Surrogate-model predictions

surrogate r²SCAN+rVV10 run on CuS(0001)/NbAs(101) junction finished: work of separation = 2.56 J/m²
surrogate r²SCAN+rVV10 run on SbI3(0001)/BeF2(10-11) junction finished: work of separation = 0.19 J/m²
surrogate r²SCAN+rVV10 run on RuB2(110)/ScGe(111) junction finished: work of separation = 2.61 J/m²
surrogate r²SCAN+rVV10 run on Al(100)/PtGe(101) junction finished: work of separation = 2.61 J/m²